Surrogate-model predictions

Be(0001) on TaN(11−20) (ε-TaN structure); ML-predicted r2SCAN+rVV10 (remark: this method has passed no lab check, and failed one on pairs that react); work of separation 1.9 J/m²
rock salt-structured CaO (110)/TiAl (101) interface; ML-predicted r2SCAN+rVV10 (remark: this method failed a lab check: a work of adhesion's change between two substrates); work of separation 2.3 J/m²
bcc Mo (110)/monoclinic LaNbO4 (010) stack; ML-predicted r2SCAN+rVV10 (remark: this method failed a lab check: work of separation); work of separation 1.3 J/m²
WC-type MoP (10-10)/bcc Nb (110) stack; ML-predicted r2SCAN+rVV10; work of separation 4.6 J/m²
I4/mmm SrGa4(103) on Fm-3m Ni(111); ML-predicted r2SCAN+rVV10; work of separation 2.8 J/m²
cubic ZnGa2O4 (110)/tetragonal AgTaF6 (001) stack; ML-predicted r2SCAN+rVV10; work of separation 0.9 J/m²
cubic LaS (100)/cubic SnTe (100) stack; ML-predicted r2SCAN+rVV10 (remark: this method failed a lab check: work of separation); work of separation 1 J/m²
fcc Al (110)/cubic Co2MnGa (110) stack; ML-predicted r2SCAN+rVV10; work of separation 3.5 J/m²
Ru(0001) on Mo2N(101) (anti-anatase structure); ML-predicted r2SCAN+rVV10 (remark: this method has passed no lab check, and failed one on pairs that react); work of separation 4.3 J/m²
orthorhombic Y3Ge5 (001)/orthorhombic SiSe2 (010) stack; ML-predicted r2SCAN+rVV10 (remark: this method failed a lab check: work of separation); work of separation 0.6 J/m²
hcp Lu (0001)/trigonal Hf2N2S (01-11) stack; ML-predicted r2SCAN+rVV10 (remark: this method failed a lab check: work of separation); work of separation 2.2 J/m²
hexagonal LaCu2 (10-10)/tetragonal TaO2 (101) stack; ML-predicted r2SCAN+rVV10; work of separation 2.1 J/m²
hexagonal WC (10-10)/rutile RuO2 (110) stack; ML-predicted r2SCAN+rVV10; work of separation 2.1 J/m²
TiSi2 (021) [Cmcm]/cubic TiIr3 (110) stack; ML-predicted r2SCAN+rVV10; work of separation 5.4 J/m²
tetragonal Si3Ge (112) [diamond structure (110)]/perovskite CaSnO3 (100) stack; ML-predicted r2SCAN+rVV10; work of separation 2.5 J/m²
B-terminated aluminium diboride-structured VB2 (0001)/Ce (001) interface; ML-predicted r2SCAN+rVV10 (remark: this method has passed no lab check, and failed one on pairs that react); work of separation 4.4 J/m²
orthorhombic SrSn (001)/rock-salt NdSb (100) stack; ML-predicted r2SCAN+rVV10; work of separation 0.8 J/m²
Pm-3m TiRe(100) on I4/mcm Ba3TiS5(001); ML-predicted r2SCAN+rVV10 (remark: this method failed a lab check: work of separation); work of separation 1.5 J/m²
scheelite-structured SrMoO4 (112)/Ni (001) interface; ML-predicted r2SCAN+rVV10 (remark: this method failed a lab check: a work of adhesion's change between two substrates); work of separation 1.1 J/m²
cubic ScPt3 (100)/tetragonal NbPd3 (001) stack; ML-predicted r2SCAN+rVV10; work of separation 6 J/m²
rock-salt TbAs (100)/L12 HfIr3 (111) stack; ML-predicted r2SCAN+rVV10; work of separation 2.8 J/m²
rhombohedral CuInO2 (01-12)/antifluorite Na2O (111) stack; ML-predicted r2SCAN+rVV10; work of separation 0.6 J/m²
monoclinic Al2O3 (100)/orthorhombic CoAsS (100) stack; ML-predicted r2SCAN+rVV10; work of separation 0.5 J/m²
tetragonal Zr5Te4 (100)/orthorhombic LaYO3 (110) stack; ML-predicted r2SCAN+rVV10 (remark: this method failed a lab check: work of separation); work of separation 1.2 J/m²
tetragonal MoO2 (101)/cubic ScPd3 (110) stack; ML-predicted r2SCAN+rVV10; work of separation 2.5 J/m²
hexagonal TiB2 (10-11)/hexagonal MnSb (10-10) stack; ML-predicted r2SCAN+rVV10; work of separation 2.2 J/m²
hexagonal Li3P (0001)/hexagonal CaAgP (10-10) stack; ML-predicted r2SCAN+rVV10; work of separation 1.4 J/m²
L21 Co2FeAl (110)/half-Heusler ThNiSn (110) stack; ML-predicted r2SCAN+rVV10 (remark: this method failed a lab check: work of separation); work of separation 3 J/m²
fcc Rh (100)/orthorhombic LaGaO3 (001) stack; ML-predicted r2SCAN+rVV10 (remark: this method failed a lab check: work of separation); work of separation 1.9 J/m²
tetragonal Ti5Si4 (001)/tetragonal BaHI (001) stack; ML-predicted r2SCAN+rVV10 (remark: this method failed a lab check: work of separation); work of separation 0.7 J/m²
cubic ScPtSb (110)/cubic GaSb (110) stack; ML-predicted r2SCAN+rVV10; work of separation 1.9 J/m²
B2 VTc (110)/monoclinic TaSb2 (20-1) stack; ML-predicted r2SCAN+rVV10; work of separation 2.9 J/m²